Values estimated by a neural network for real and hypothetical materials (not first-principles results)

Formula & Symmetry & Case & Theory & Remark & Result \\
\hline
BeGeSbP & Cc & - & ML-r2SCAN & - & ion-clamped dielectric constant (r²SCAN) 12.4 \\
Mo3SiAs3 & P63/m & - & ML-r2SCAN+rVV10 & - & ΔH$_f$ -0.26 eV per atom \\
amorphous tin tellurium indium oxide (Sn$_{0.69}$Te$_{0.16}$In$_{0.15}$O$_{1.925}$) & - & - & ML-r2SCAN+rVV10 & a learned potential made the glass & mass density (ρ) 6.40 g cm⁻³ \\
Li$_2$N$_5$Ta$_3$(010) surface & C2/m & - & ML-RPBE & - & E$_{ads}$(H) from RPBE -0.12 eV \\
Sr-terminated SrSnO$_3$(010) with a NiAl(110) overlayer & - & - & ML-r2SCAN+rVV10 with HSE06 band edges & - & Φ$_{Bn}$ 0.04 eV \\
Mo$_4$Ta$_3$W$_5$ & C2/m & - & ML-r2SCAN & - & bare plasma frequency ω$_{pl}$ 6.30 eV \\
ordered BaTe$_{0.2}$S$_{0.8}$(11$\bar{2}$1) surface & P6$_3$/mmc & from the bulk band edges & ML-r2SCAN+rVV10 & - & ionization potential (IP) 4.03 eV \\
Nb$_3$Ir/Al$_2$O$_3$ stack, interfacial oxygen 2 nm⁻² & - & - & ML-r2SCAN & a learned potential made the glass & unrelaxed work of separation 2.78 J/m2 \\
FePd$_2$(210) surface & Pnma & - & ML-r2SCAN & - & vacuum work function 4.72 eV \\
junction between GaAs and Zn$_{0.8125}$Mg$_{0.1875}$S$_{0.375}$Se$_{0.625}$, coherently strained to (110)-oriented GaAs & - & - & ML-HSE06 with spin–orbit coupling & this method failed a lab check & CBO (Zn$_{0.8125}$Mg$_{0.1875}$S$_{0.375}$Se$_{0.625}$ − GaAs) 0.06 eV \\
Ba2Mg7F18 & P-1 & at 300 K & ML-r2SCAN & - & κ$_L$ (isotopically pure) 2.52 W/(m·K) \\
crystalline W$_3$HfN$_4$/SiO$_2$ stack & - & - & ML-r2SCAN & a learned potential made the glass; this method failed a lab check & effective work function of the metal on the dielectric 4.60 eV \\